# A fitted model's guesses for possibly hypothetical materials

## Cd1 Se1 in F-43m, #216, lithium-for-cadmium substitution (LiCd), under the most favorable growth conditions for the defect
ML-r2SCAN+rVV10 with HSE06 band edges results
remark: further charges may be stable
E<sub>form</sub> (E<sub>F</sub> at midgap): 0.37 eV

## CdF<sub>2</sub>(110)/Cu(111) interface
ML-r2SCAN+rVV10 with HSE06 band edges results
n-type barrier height: 0.92 eV

## As2 O7 Zn2 in C2/m, #12
ML-r2SCAN+U results
predicted bandgap: 2.92 eV

## ordered PbSe<sub>0.5</sub>S<sub>0.5</sub>(0001) in R-3m, #166, from the bulk band edges
ML-HSE06 hybrid DFT results
E<sub>vac</sub> − E<sub>VBM</sub>: 4.39 eV

## Rb2SiTe6Mo3WSe6 in P1
ML-r2SCAN and r2SCAN+rVV10 results
low-frequency dielectric constant: 11.1

## melt-quenched amorphous MgO-GeO<sub>2</sub>-SiO<sub>2</sub> (42 mol% GeO<sub>2</sub> and 7 mol% SiO<sub>2</sub>, balance MgO)
ML-r2SCAN with HSE06's shift results
remark: a learned potential made the glass; this method failed a lab check
predicted Tauc gap: 4.34 eV

## Sr<sub>0.5</sub>Ca<sub>0.5</sub>Zr<sub>0.75</sub>Ti<sub>0.25</sub>O<sub>3</sub>/Ba<sub>x</sub>Sr<sub>1−x</sub>TiO<sub>3</sub> (x = 0.5) heterostructure, pseudomorphic on Ba<sub>0.5</sub>Pb<sub>0.5</sub>TiO<sub>3</sub>(001)
an ML model of a dielectric-dependent hybrid with spin–orbit coupling results
remark: this method failed a lab check
conduction band lineup (second layer measured from the first layer): -0.96 eV

## Lu<sub>0.7</sub>Ta<sub>0.3</sub>O<sub>1.8</sub>–GaN interface
ML-r2SCAN with hybrid band edges results
remark: a learned potential made the glass; this method failed a lab check
electron injection barrier: 1.66 eV

## Br2 Cr2 I3 Rb1 Te1 in P-1, #2
ML-r2SCAN+rVV10 results
m<sub>h</sub>*: 1.40 m_0

## MgO<sub>2</sub>H<sub>2</sub>(0001)/Ga<sub>2</sub>AsP(100) [zincblende (110)] heterojunction
ML-r2SCAN+rVV10 with HSE06 band edges results
valence band lineup (film measured from the substrate): -0.49 eV

## Cd1 Cr2 O4(111) in Fd-3m, #227
ML-r2SCAN meta-GGA results
r²SCAN ΔE<sub>ads</sub>(S): -1.35 eV

## amorphous Si51Ca49 oxynitride with 32% N
ML-r2SCAN+rVV10 results
remark: a learned potential made the glass
ΔE<sub>f</sub>: -2.59 eV atom⁻¹

## Cu3 F19 Ta7 in R-3m, #166, vacant fluorine site (VF)
ML-DD-RSH-CAM results
remark: further charges may be stable
(+1/0) thermodynamic transition level above the valence band edge: 1.18 eV

## K1 Pa1 Sb2 Se6 in P2<sub>1</sub>/c, #14
ML-r2SCAN+rVV10 results
electron effective mass m*: 12.5 m_0

## Ca1 O12 Pb3 Ti4 in I4mm, #107
ML-HSE06 hybrid DFT results
predicted bandgap: 3.13 eV

## Ni(100) contact to WSe<sub>2</sub> monolayer
ML-r2SCAN+rVV10 with HSE06 band edges results
remark: this method failed a lab check
n-type barrier height: 0.84 eV

## Ca1 O6 Si2 Zn1 in C2/c, #15, lithium-for-zinc substitution (LiZn)
ML-DD-RSH-CAM results
remark: further charges may be stable
(0/−1) thermodynamic transition level above the valence band edge: 2.39 eV

## Ti3MoRh in I4mm, (103) surface
ML-r2SCAN meta-GGA results
E<sub>vac</sub> − E<sub>F</sub>: 4.04 eV

## Nb4 P1 Pd1(100) in I422, #97
ML-r2SCAN meta-GGA results
surface energy per unit area: 2.39 J/m2

## ScCu on BeTe(001)
ML-r2SCAN meta-GGA results
interfacial energy: -0.37 J/m2

## Cd5In2Te8 in I-4m2, H on Te's site
ML-r2SCAN+rVV10 with HSE06 band edges results
remark: further charges may be stable
(0/−1) thermodynamic transition level above the valence band edge: 0.84 eV

## Ga1 Si1 Sr1 Zn2 in Imm2, #44
ML-GGA-PBEsol results
modulus of rigidity: 44.7 GPa

## C2/c LiTa3O8(010) on P-3m1 BaMg2P2(0001)
ML-r2SCAN+rVV10 with HSE06 band edges results
valence band lineup (film measured from the substrate): -3.70 eV

## Ti(0001)/SiO<sub>2</sub>(100) (P4<sub>1</sub>2<sub>1</sub>2) interface
ML-r2SCAN+rVV10 with HSE06 band edges results
remark: this method failed a lab check
n-type barrier height: 2.40 eV

## ZrVSi on ZnO(10-10)
ML-r2SCAN with HSE06 band edges results
remark: this method failed a lab check
n-type barrier height: -0.20 eV

## Pb6 Ra3 S2 Se7(5-1-42) in P-31m, #162
ML-r2SCAN+rVV10 results
surface energy per unit area: 0.43 J/m2

## melt-quenched amorphous Al<sub>2</sub>O<sub>3</sub>-SiO<sub>2</sub>-HfO<sub>2</sub> (35.1 mol% Al<sub>2</sub>O<sub>3</sub> and 24.3 mol% HfO<sub>2</sub>, balance SiO<sub>2</sub>)
ML-r2SCAN+rVV10 results
remark: a learned potential made the glass
density ρ: 4.16 g/cc

## CaCd<sub>2</sub>Sb<sub>2</sub>(0001)/Lu<sub>2</sub>O<sub>3</sub>(110) heterojunction
ML-r2SCAN+rVV10 with HSE06 band edges results
valence band lineup (film measured from the substrate): 3.26 eV

## Al4 In2 Te9 in Cc, #9
ML-r2SCAN meta-GGA results
electron effective mass m*: 0.49 m_0

## O9 P3 Ti1 in Cc, #9
ML-r2SCAN meta-GGA results
predicted bandgap: 0.87 eV

## Fe<sub>3</sub>Si–β-Ga<sub>2</sub>O<sub>3</sub>(001) interface
ML-r2SCAN meta-GGA results
interfacial energy: 2.34 J/m2

## Sc3 Se6 Y1 in P2<sub>1</sub>/m, #11, vacant selenium site (VSe)
ML-r2SCAN with HSE06 band edges results
remark: further charges may be stable
(+1/0) thermodynamic transition level above the valence band edge: 1.11 eV